- Tl2Rb5S6 (C2/c): ML-r²SCAN+rVV10 estimated energy gap 0.87 eV
- MnTl6Se4 (P6_3mc): ML-r²SCAN+rVV10 mh* 0.80 m_e